Estimates for ideal, clean interfaces

compound & functional & remark & result \\
\hline
I4/mmm VNi3(112) on C2/c BiVO4(11-1) & ML-estimated r2SCAN+rVV10 & this method failed a lab check: work of separation & ideal work of separation (W$_{sep}$) 1.65 J m-2 \\
FeNi (101)/AlSb (111)A & ML-estimated r2SCAN+rVV10 & this method failed a lab check: work of separation & ideal work of separation (W$_{sep}$) 2.09 J m-2 \\
R-3 CaMgC2O6(10-14) on P63/mmc Na3Sb(0001) & ML-estimated r2SCAN+rVV10 & - & ideal work of separation (W$_{sep}$) 0.52 J m-2 \\
Im-3m Mo(110) on Pn-3m Ag2O(110) & ML-estimated r2SCAN+rVV10 & this method failed a lab check: work of separation & ideal work of separation (W$_{sep}$) 4.48 J m-2 \\
CoPt (101)/MoO$_3$ (100) & ML-estimated r2SCAN+rVV10 & this method failed a lab check: work of separation & ideal work of separation (W$_{sep}$) 0.81 J m-2 \\
Sr (001)/AlF$_3$ (11−20) interface & ML-estimated r2SCAN+rVV10 & this method failed a lab check: a work of adhesion's change between two substrates & separation work 0.62 J m-2 \\
Tl (10-10)/MoP$_2$ (010) & ML-estimated r2SCAN+rVV10 & - & ideal work of separation (W$_{sep}$) 1.11 J m-2 \\
Cu$_3$Sn (001)/Bi$_2$MoO$_6$ (100) & ML-estimated r2SCAN+rVV10 & this method failed a lab check: work of separation & ideal work of separation (W$_{sep}$) 0.63 J m-2 \\
Li (110)/TaIrTe$_4$ (001) & ML-estimated r2SCAN+rVV10 & - & ideal work of separation (W$_{sep}$) 1.17 J m-2 \\
P63/mmc Ho(10-10) on Cmcm HfSi2(001) & ML-estimated r2SCAN+rVV10 & - & ideal work of separation (W$_{sep}$) 3.1 J m-2 \\
P-6m2 WC(10-10) on P6/mmm HfB2(11-20) & ML-estimated r2SCAN+rVV10 & - & ideal work of separation (W$_{sep}$) 4.38 J m-2 \\
TaC (100)/Cu (110) & ML-estimated r2SCAN+rVV10 & - & ideal work of separation (W$_{sep}$) 2.31 J m-2 \\
R-3m Sr3P2O8(0001) on P-31m SrSb2O6(11-20) & ML-estimated r2SCAN+rVV10 & - & ideal work of separation (W$_{sep}$) 0.85 J m-2 \\
InGaO$_3$ (0001)/Ba$_3$MgNb$_2$O$_9$ (0001) & ML-estimated r2SCAN+rVV10 & - & ideal work of separation (W$_{sep}$) 1.11 J m-2 \\
I4/mcm TiSb2(101) on Fm-3m GdSb(100) & ML-estimated r2SCAN+rVV10 & - & ideal work of separation (W$_{sep}$) 1.43 J m-2 \\
LaSb (100)/triclinic HfZrO$_4$ (001) [baddeleyite (001)] & ML-estimated r2SCAN+rVV10 & this method failed a lab check: work of separation & ideal work of separation (W$_{sep}$) 0.94 J m-2 \\
PdCoO$_2$ (01-12)/CaAg (001) & ML-estimated r2SCAN+rVV10 & - & ideal work of separation (W$_{sep}$) 2.22 J m-2 \\
Ir$_3$Si$_4$ (100)/KTaO$_3$ (100) & ML-estimated r2SCAN+rVV10 & this method failed a lab check: work of separation & ideal work of separation (W$_{sep}$) 1.26 J m-2 \\
I41/amd WB(001) on Pnma YCuS2(100) & ML-estimated r2SCAN+rVV10 & this method failed a lab check: work of separation & ideal work of separation (W$_{sep}$) 1.23 J m-2 \\
SrAg$_5$ (10-10)/NbPd$_3$ (001) & ML-estimated r2SCAN+rVV10 & - & ideal work of separation (W$_{sep}$) 2.59 J m-2 \\
Pm-3m HfRu(110) on Pnma MoGe2(001) & ML-estimated r2SCAN+rVV10 & - & ideal work of separation (W$_{sep}$) 3.8 J m-2 \\
Pt (001)/MoSi$_2$ (001) interface & ML-estimated r2SCAN+rVV10 & this method has passed no lab check, and failed one on pairs that react & separation work 5.25 J m-2 \\
Ru (0001)/Ar (111) & ML-estimated r2SCAN+rVV10 & this method failed a lab check: work of separation & ideal work of separation (W$_{sep}$) 0.18 J m-2 \\
CsCuO (100)/BaBr$_2$ (100) & ML-estimated r2SCAN+rVV10 & - & ideal work of separation (W$_{sep}$) 0.42 J m-2 \\
trigonal SiO$_2$ (10-10)/Cs$_2$PtC$_2$ (11-20) & ML-estimated r2SCAN+rVV10 & - & ideal work of separation (W$_{sep}$) 1.41 J m-2 \\
RhTe (10-11)/SrO$_2$ (001) & ML-estimated r2SCAN+rVV10 & this method failed a lab check: work of separation & ideal work of separation (W$_{sep}$) 0.5 J m-2 \\
P63/mmc MoSe2(0001) on R-3 La4Ti3O12(0001) & ML-estimated r2SCAN+rVV10 & - & ideal work of separation (W$_{sep}$) 0.45 J m-2 \\
RbHoS$_2$ (10-11)/Rb$_2$HgO$_2$ (101) & ML-estimated r2SCAN+rVV10 & - & ideal work of separation (W$_{sep}$) 0.66 J m-2 \\
LiTl (110)/ScGe$_2$ (021) & ML-estimated r2SCAN+rVV10 & - & ideal work of separation (W$_{sep}$) 1.39 J m-2 \\
FeAl$_3$Si$_2$ (001)/HfW$_2$ (100) & ML-estimated r2SCAN+rVV10 & - & ideal work of separation (W$_{sep}$) 4.75 J m-2 \\
Rh (111)/YTaO$_4$ (010) interface & ML-estimated r2SCAN+rVV10 & this method failed a lab check: a work of adhesion's change between two substrates & separation work 0.96 J m-2 \\
Lu (0001)/RuB$_2$ (100) & ML-estimated r2SCAN+rVV10 & - & ideal work of separation (W$_{sep}$) 4.26 J m-2 \\